Properties predicted by machine learning for real and hypothetical materials

Within ML-r2SCAN+rVV10, Rb₂TeCl₄(103) in P4/mmm, #123 is found to have a surface energy σ of 0.2 J m⁻².
In0.25Ga0.75P0.625Sb0.375/In0.5Al0.25Ga0.25As on MgS0.75Te0.25(001) was studied in ML-HSE06 + spin-orbit coupling (remark: this method failed a lab check), where its conduction band offset (In₀.₅Al₀.₂₅Ga₀.₂₅As relative to In₀.₂₅Ga₀.₇₅P₀.₆₂₅Sb₀.₃₇₅) equals -0.4 eV.